formula, symmetry, case, method, remark, result
GeSn₂O₆, Pmmm, -, ML-r2SCAN, -, ΔH_f -1.84 eV per atom
"CrSi/Si(100) Schottky contact, with Mo segregation", -, -, ML-r2SCAN, -, specific interfacial energy 1.33 J m-2
K₂NaScBr₆, P2₁/c, -, ML-r2SCAN+rVV10, -, bulk modulus B 20.4 GPa
GaAs0.3125P0.6875/In0.4375Al0.1875Ga0.375As on GaP(110), -, -, ML-HSE06+SOC, this method failed a lab check, VBO (first layer relative to the second layer) -0.59 eV
amorphous As31In16Se53, -, -, ML-r2SCAN, a learned potential made the glass, ε_s 15.9
cadmium gallium selenide, I4̄2m, absolute temperature 300 K, ML-r2SCAN+rVV10, -, lattice thermal conductivity κ_pure of isotopically pure material 6.2 W/m·K
Sc₂GaCu₃NiIr₃, P4/nmm, -, ML-r2SCAN, -, unscreened plasma frequency 3.76 eV
CuAl₃TeS₄, Pmm2, -, ML-r2SCAN, -, optical dielectric constant 5.53
YMg₃Au₄, P4/mmm, -, ML-r2SCAN, -, shear modulus G 29.8 GPa
RbAg5Br6, C2/m, -, ML-HSE06, -, predicted electronic band gap 2.38 eV
C₁₅H₁₆N₅O₃ (001), P1̄, from the bulk band edges, ML-HSE06, -, ionization potential 5.83 eV
Sr₂Mg₂Sb₂O, I4/mmm, -, ML-r2SCAN and r2SCAN+rVV10, -, low-frequency dielectric constant 17.3
Sc₄SnO₈, C2/m, -, ML-r2SCAN, -, r2SCAN electronic dielectric constant 3.93
largely disordered CrHf on amorphous SiO2, -, -, ML-r2SCAN, a learned potential made the glass; this method failed a lab check, effective work function 3.55 eV
Hf₃GeB₁₂O₂₄, P1̄, -, ML-r2SCAN, -, average linear thermal expansion coefficient at 300 K 4.5 ppm/°C
Rb₂ThTl₁₁Sb₂Se₁₂, P2/m, -, ML-r2SCAN+rVV10, -, m_h* 0.42 m_0
melt-quenched amorphous Si₀.₆B₀.₃₈Al₀.₀₂O₁.₄₅N₀.₂₄, -, -, ML-r2SCAN, a learned potential made the glass, ε_s 4.06
ordered Hf₀.₅Zr₀.₅O₂, Cmmm, nitrogen atom occupying an oxygen lattice site (N(O)), ML-r2SCAN with HSE06 band edges, further charges may be stable, acceptor ionization energy (0/-1) 1.73 eV
junction between SrₓPb₁₋ₓSnO₃ (x = 0.5) and SrZrₓHf₁₋ₓO₃ (x = 0.75) on KNbO₃(001), -, -, an ML model of a dielectric-dependent hybrid+SOC, this method failed a lab check, CBO (second layer relative to the first layer) 1.62 eV
Np7Ge3Pd14, P-1, -, ML-r2SCAN, -, ΔH_f -0.66 eV per atom
melt-quenched amorphous Se₅₀As₄₄S₆, -, -, ML-r2SCAN+rVV10, a learned potential made the glass, ΔE_form -0.03 eV per atom
strontium metaphosphate, P3̄1m, -, ML-G0W0 with spin-orbit coupling, -, predicted electronic band gap 9.00 eV
BaAc₄P₄S, I4/m, -, ML-r2SCAN, -, CBM effective mass 0.28 m_0
CuMgAs₂O₇, Cc, -, ML-r2SCAN+rVV10, -, bulk modulus B 96 GPa
film of Ga₀.₆Ta₀.₄O₁.₉ on 1L-MoSe₂, -, -, ML-r2SCAN with hybrid band edges, a learned potential made the glass; this method failed a lab check, electron barrier height 0.86 eV
Sr₃Ca₂Mn₁₀O₁₆, Pm3̄m, -, ML-r2SCAN+U, -, shear modulus G 69 GPa
Ba in Mo at 400 K, -, -, ML-r2SCAN, -, Gibbs free energy of grain boundary segregation -2.55 eV
ZrPd8Au7, Pm-3m, (110) surface, ML-r2SCAN, -, surface formation energy 1.41 J m-2
ordered ZnTe₀.₈S₀.₂, Imm2, -, ML-r2SCAN+rVV10, -, CBM effective mass 0.147 m_0
BaBi₆O₄(VO₄)₄, P1̄, -, ML-HSE06, -, optical dielectric constant 4.67
TiN(001)–Mo-ended MoC(0001) interface, -, -, ML-r2SCAN+rVV10, this method failed a lab check, work of separation (WoS) 2.71 J m-2
rhombohedral CuGaO₂(011̄2)/monoclinic MoO₂(101̄) junction, -, -, ML-r2SCAN+rVV10, this method failed a lab check, work of interfacial separation 1.41 J m-2